Estimates, from a fitted model

Columns: ML-estimated bandgap [eV]; ML-estimated enthalpy of formation [eV/atom]; ML-estimated thermal conductivity [W m⁻¹ K⁻¹]
ordered RbTeCl1.5Br1.5: 2.09 -1.2 0.42
YMnSbO: 0.73 -1.9 3.6
Cu2Li2O3: 1.69 -1.4 4.7
Zn0.12Ca0.88Ga2O4: 4.73 -2.5 4.0
K3InCl5.7F0.3: 4.63 -2.0 0.8
Al1.7Cu0.25Te2.75: 1.66 -0.58 2.2
Ag2ZnSn0.34Ge0.66S4: 2.28 -0.48 0.62
Li2S3F: 2.70 -1.3 1.9
K2.25Rb0.75BSe3: 2.90 -1.1 0.75
CuGa0.27In0.73O2: 2.17 -1.4 5.6
Na3WO4F: 5.07 -2.4 1.8
F-43m LiCd2InSe4: 2.18 -0.8 3.0
BaTl2SiSe3S: 2.22 -1.0 0.42
Cu0.88Ga0.815Ge0.17S1.6Te0.4: 1.86 -0.59 2.2
SrAl4GeH10: 2.63 -0.18 3.8
P2/c YNb0.9Sb0.1O4: 4.43 -3.4 3.0